Estimates, from a fitted model

compound | ML-estimated total thermal conductivity [W/mK]
GeCr2S5, 2.4
ErNaSbF₉, 1.5
AuNaRbICl₄, 0.40
BaIn3CuS6, 0.9
Na2Mg2B3As5, 5.6
monoclinic TiLaSe (P2₁/c), 2.7
CuTi₄Sm₄CO₁₇, 1.6
ZrAg2Se3, 0.42
Zr₂TeBrCl, 1.6
Eu₂YbSb₂, 1.7
Cd0.6Sr0.4Cl2, 1.0
IrCr, 49
BLiSe₃Sr, 1.3
Co₂P₂Pd, 16
TaFeMn₂S₆, 1.8
ZnSnP₀.₆₇As₁.₃₃, 2.9
CuCr₁.₅₅Sn₀.₄₅S₄, 1.6
Er0.1Bi1.9S3, 0.72
GeRuCl₄, 1.9
Ag₀.₉₅Rb₀.₀₅F, 1.0
Mg2Ge0.63Si0.37, 3.9
Cd₆SmBa₃Sb₇, 0.9
Zr₁.₁₂Ir₀.₉₈As₀.₇₆₅P₀.₁₃₅, 3.1
SrLiBi (F-43m), 2.4
orthorhombic C₂O₃ (P2₁2₁2₁), 4.5
TiLi₄Te₄, 1.4
Sr3GeI2, 0.9
YNiP, 15
RbLaGe2O6, 1.9
Ga₆Sr₃Si₂Te₁₂S₄, 0.64
AlNiNb, 9
H₂WBr₂O₃, 1.6